Predictions of a model fitted to DFT (not first-principles results)

an ML model of a dielectric-dependent hybrid with spin–orbit coupling gives the La0.5Y0.5GaO3–SrSnO3 heterointerface grown on LaAlO3(001) (remark: this method failed a lab check) a conduction-band edge of the second layer above that of the first layer of -1.77 eV.
ML-HSE06 hybrid DFT gives GaRhV2 in Ama2 a predicted E_g of 0.00 eV.
ML-r2SCAN meta-GGA predicts that SiO4Se in P21 has an electronic dielectric constant of 2.78.
ML-r2SCAN+rVV10 predicts that columbite CaNb2O6 (100)/palmierite-type Ba3P2O8 (0001) (remark: this method failed a lab check) has a work per unit area to separate the interface into two free surfaces of 1.52 J/m2.
ML-r2SCAN+rVV10 with HSE06 band edges predicts that a film of hexagonal Hf (10-11) on tetragonal Si3Ge (110) [diamond structure (100)], fit 4 (remark: this method failed a lab check) has an n-SBH of 0.35 eV.
ML-r2SCAN meta-GGA predicts that Fe11O16 in P63mc has a G-modulus of 66 GPa.
ML-r2SCAN meta-GGA gives Pd3Sc2Sr in P4/mmm a G-modulus of 30.4 GPa.
ML-r2SCAN meta-GGA predicts that a dilute Bi solute in Co in Im-3m has a solution enthalpy referenced to the pure solute element of 2.67 eV.